Learned estimates of DFT results (not calculations).

[ML-r²SCAN+rVV10] hafnium monosilicide (110)/Nb₃Pt(110) stack (remark: this method failed a lab check): work of separation = 4.39 J/m²
[ML-r2SCAN] GaAu₂MgBa in I4̄m2: predicted band gap = 0.00 eV
[ML-r2SCAN] amorphous Si83B17 oxynitride with 89% N (remark: a learned potential made the glass): static dielectric constant = 7.8
[ML-r²SCAN+rVV10] Nb₃S₄(101̄0)/AlGaN₂(100) [wurtzite (11-20)] stack, coincidence cell 3 (remark: this method failed a lab check): work of separation = 1.49 J/m²
[ML-r2SCAN] ZnSrAsF(001) surface in P4/nmm, from the bulk band edges: ionization energy = 3.81 eV
[ML-HSE06] cesium nickel trifluoride(101̄1) surface in P6₃/mmc, from the bulk band edges: ionization energy = 7.17 eV
[ML-r²SCAN+D3] non-crystalline GaGeSbSe (atomic ratio Ga:Ge:Sb:Se = 8:27:25:40) (remark: a learned potential made the glass): predicted gap without tail states = 1.24 eV
[ML-HSE06] calcium magnesium tungstate in P2₁/c: electronic permittivity = 3.87
[ML-r2SCAN] Zr₄Er₂LaSi₂S₁₀ in R3̄m (remark: 4f levels left out): predicted band gap = 0.00 eV
[ML-r2SCAN] Zr₇Ra₂O₁₆(0001) surface in R3̄, from the bulk band edges: ionization energy = 6.05 eV
[ML-r²SCANh] Ca₅Ba₃Si₁₈S₇ in P4̄: electronic permittivity = 8.8
[ML-r2SCAN] Ir₆O in Fddd: formation energy = 0.07 eV per atom